Surrogate-model predictions

When Ru₇B₃(11-20)/TaSi₂(10-10) is calculated with ML-estimated r²SCAN+rVV10, the interfacial work of separation is 5.19 J/m^2.

We ran ML-estimated r²SCAN+rVV10 on Nb₃Te(100)/NiMnSb(111) and found that its interfacial work of separation is 3.37 J/m^2.

We ran ML-estimated r²SCAN+rVV10 on Nb₃Pt(100)/Nb₃Se₄(11-20) and found that its interfacial work of separation is 2.02 J/m^2.

When SnO₂(100)/LiI(100) is calculated with ML-estimated r²SCAN+rVV10, the interfacial work of separation is 0.42 J/m^2.

When triclinic HfZrO₄(110) [baddeleyite (110)]/LaCuO₂(11-20) is calculated with ML-estimated r²SCAN+rVV10, the interfacial work of separation is 1.52 J/m^2.

We ran ML-estimated r²SCAN+rVV10 on DyH₂(111)/WS₂(0001) (remark: this method failed a lab check: work of separation) and found that its interfacial work of separation is 0.79 J/m^2.

We ran ML-estimated r²SCAN+rVV10 on Fd-3m LiGa(110) on Fd-3m La2Hf2O7(110) (remark: this method failed a lab check: work of separation) and found that its interfacial work of separation is 0.8 J/m^2.

When Cu(100)/Nb₂B₃(111) is calculated with ML-estimated r²SCAN+rVV10, the interfacial work of separation is 3.31 J/m^2.

When F-43m InAs(110) on Pna21 ZnCl2(100) is calculated with ML-estimated r²SCAN+rVV10, the interfacial work of separation is 0.7 J/m^2.

We ran ML-estimated r²SCAN+rVV10 on Yb(111)/Co₂MnGa(110) and found that its interfacial work of separation is 2.69 J/m^2.

When Ga(010)/Ta₃N₅(110) is calculated with ML-estimated r²SCAN+rVV10 (remark: this method failed its lab check), the interfacial work of separation is 1.17 J/m^2.

We ran ML-estimated r²SCAN+rVV10 on Fe(100)/NbIr₃(111) and found that its interfacial work of separation is 4.67 J/m^2.

When P42/nmc ZrO2(101) on Cmcm InI(001) is calculated with ML-estimated r²SCAN+rVV10, the interfacial work of separation is 0.5 J/m^2.

When R-3m MoB2(10-11) on P63/mmc Mo2GaC(10-12) is calculated with ML-estimated r²SCAN+rVV10, the interfacial work of separation is 4.33 J/m^2.

When Pnma Ir3Si4(100) on P4/nmm ZrSiSe(001) is calculated with ML-estimated r²SCAN+rVV10, the interfacial work of separation is 0.86 J/m^2.

We ran ML-estimated r²SCAN+rVV10 on LaRu₂(110)/Sb(0001) and found that its interfacial work of separation is 2.19 J/m^2.

When Ru(10-10)/trigonal SiO₂(10-11) is calculated with ML-estimated r²SCAN+rVV10 (remark: this method failed a lab check: work of separation), the interfacial work of separation is 2.29 J/m^2.

When P63/mmc V2AlC(0001) on Fd-3m Bi2Ir2O7(111) is calculated with ML-estimated r²SCAN+rVV10, the interfacial work of separation is 4.67 J/m^2.

We ran ML-estimated r²SCAN+rVV10 on Co₂MnSi(211)/Ti₃Al(0001) and found that its interfacial work of separation is 4.62 J/m^2.

We ran ML-estimated r²SCAN+rVV10 on TaB(111)/FeSn(10-10) and found that its interfacial work of separation is 2.92 J/m^2.

When SrTl(100)/monoclinic MoO₂(010) is calculated with ML-estimated r²SCAN+rVV10, the interfacial work of separation is 2.24 J/m^2.

When Pd₃Te₂(110)/ZrTe(11-20) is calculated with ML-estimated r²SCAN+rVV10, the interfacial work of separation is 1.99 J/m^2.

We ran ML-estimated r²SCAN+rVV10 on Al(001) on N-ended MoN(11−20) (δ-MoN structure) (remark: this method has passed no lab check, and failed one on pairs that react) and found that its interfacial work of separation is 1.97 J/m^2.

When RuAl(110) on NaTaO3(120) (orthorhombic perovskite structure) is calculated with ML-estimated r²SCAN+rVV10 (remark: this method failed a lab check: a work of adhesion's change between two substrates), the interfacial work of separation is 1.15 J/m^2.